| Compound | Space group | System | Theory | Remark | Result |
|---|---|---|---|---|---|
| a-Al2O3 covered by crystalline Zr3Mg, with 7 interfacial O atoms per nm² | - | - | ML-r²SCAN | a learned potential made the glass | unrelaxed interfacial separation energy per unit area 2.37 J/m^2 |
| MnK2As2O6 | P2_1, monoclinic | - | ML-r²SCAN+U and HSE06 | - | total (electronic + ionic) dielectric constant 7.5 |
| a-HfO2 covered by Re3Rh | - | - | ML-r²SCAN | a learned potential made the glass | unrelaxed interfacial separation energy per unit area 2.25 J/m^2 |
| BiPt4BaSb | Cmmm, orthorhombic | - | ML-r²SCAN+rVV10 | - | shear modulus 28.1 GPa |
| RbBS3 | P21/c | F on S's site, in the growth that favours it most | ML-r²SCAN with HSE06 band edges | further charges may be stable | formation energy for E_F in the middle of the band gap 1.15 eV |
| Co4In3Y9O24 | Cc, monoclinic | native Y interstitial | ML-DD-RSH-CAM | further charges may be stable | acceptor ionization energy (0/-) 4.19 eV |
| Sr5(TaO4)3(O2) | P63/m | - | ML-r²SCAN | - | formation energy per atom -3.09 eV atom⁻¹ |
| In2Sr3O5Cl2 | I4/mmm, tetragonal | - | ML-r²SCAN | - | estimated electronic band gap 2.39 eV |
| interface of KxAg1−xSbO3 (x = 0.5) with KNbO3, pseudomorphic on SrHfO3(001) | - | - | an ML model of a dielectric-dependent hybrid with spin–orbit coupling | this method failed a lab check | valence band offset of K0.5Ag0.5SbO3 with respect to KNbO3 0.23 eV |
| PaNpK10S10 | P4/mnc, tetragonal | N incorporated on the S sublattice | ML-DD-RSH-CAM | further charges may be stable | acceptor ionization energy (0/-) 2.39 eV |
| (001) NiAuBiS3 surface | P2_12_12_1, orthorhombic | from the bulk band edges | ML-r²SCAN | - | ionization energy 5.46 eV |
| BeMgRbBr5 | C2/c, monoclinic | - | ML-r²SCAN+rVV10 | - | conduction-band effective mass 0.35 m₀ |
| non-crystalline Si0.55Y0.31Al0.14O1.78 | - | - | ML-r²SCAN | a learned potential made the glass | estimated E_gap (incl. tail states) 4.68 eV |
| Sr2InAsO | P21/m | - | ML-r²SCAN+rVV10 | - | conduction-band effective mass 0.30 m₀ |
| Ce(001)/baddeleyite-type HfO2(−111) interface | - | - | ML-r²SCAN+rVV10 | this method failed a lab check | interfacial cleavage energy 1.75 J/m^2 |
| tetragonal Cu2WS4(001) with a cubic TmIn3(110) overlayer | - | - | ML-r²SCAN+rVV10 | this method failed a lab check | work of separation (WoS) 0.81 J/m^2 |